At the ML-HSE06 level, a magnesium-on-potassium antisite in tetragonal KMgSb (potassium magnesium antimonide) (P4/nmm) (remark: further charges may be stable) shows a (0/+1) thermodynamic transition level above the valence band edge of 1.41 eV.